Estimates for ideal, clean interfaces

formula; method; remark; work of separation [J/m²]
Ti-terminated Ti2GaC(0001) covered by K(110); estimated r²SCAN+rVV10; this method has passed no lab check, and failed one on pairs that react; 0.9
C2/m Pt3Si(10-1) on R-3c FeBO3(10-11); estimated r²SCAN+rVV10; this method failed a lab check: work of separation; 1.3
W-terminated W2B(001) covered by Al(001); estimated r²SCAN+rVV10; this method has passed no lab check, and failed one on pairs that react; 4.4
Pm-3m SrTiO3(110) on Fm-3m LiBr(110); estimated r²SCAN+rVV10; -; 1.1